These notes report only estimates from a machine-learned model of what the named methods would give, not calculations or measurements. Some random noise has been added.

Based on ML-estimated r2SCAN+rVV10, the impurity-modified work of separation for a film of TiN(001) on Zr-ended ZrB2(0001) (aluminium diboride structure) with S at a coverage of 0.18 ML at the interface (remark: this method has passed no lab check, and failed one on pairs that react) is estimated at 0.8 J/m².
We report the ML-estimated r2SCAN interface segregation energy for a substitutional Sb atom at the interface between Cu (fcc) and Ge(110) (remark: an idealized interface) as -0.96 eV.
For reference, the ML-estimated HSE06 incremental interstitial binding energy for one vanadium atom in an interstitial position attached to a vacancy with four Bi on neighbouring lattice sites in germanium (remark: all defects neutral) is 1.12 eV.
Evaluating the pairing energy (isolated neutral defects minus neutral pair, positive if bound) for AlN (P63mc) containing Na at an interstitial site and the Na interstitial as nearest neighbours with ML-estimated HSE06 gives about 2.2 eV.
The ML-estimated HSE06 functional places the cluster binding energy (isolated neutral vacancy and dopants minus the neutral cluster) for a vacancy decorated with two B and one S on adjacent substitutional sites in silicon at about 4.06 eV.
Question: For an overlayer of Pt(111) on delafossite-type PtCoO2(01-12) with F at 0.20 monolayer coverage at the buried interface (remark: this method has passed no lab check, and failed one on pairs that react), what is the relaxed separation energy per unit area in ML-estimated r2SCAN+rVV10? Answer: 1.6 J/m².
Density functional theory with ML-estimated HSE06 puts the pairing energy (isolated neutral defects minus neutral pair, positive if bound) for the Cd-on-La substitution with S at an interstitial site as its nearest neighbour in hexagonal La2O3 at 1.6 eV.
